ML-r2SCAN meta-GGA predicts that Ti3Cu7Si4 (titanium copper silicide) (Imm2, No. 44) has a resistivity times mean free path of 26.3 ×10⁻¹⁶ Ω m². ML-r2SCAN meta-GGA gives Cu6 Fe1 Pd1 Sb2 Sc3 Te2 (C2, No. 5) a resistivity times mean free path of 89 ×10⁻¹⁶ Ω m². ML-r2SCAN meta-GGA gives V5MoRu4 (P4/mmm) a resistivity times mean free path of 9.2 ×10⁻¹⁶ Ω m². ML-r2SCAN meta-GGA gives Nb2GaPb intermetallic (R3m, No. 160) a resistivity times mean free path of 15.6 ×10⁻¹⁶ Ω m².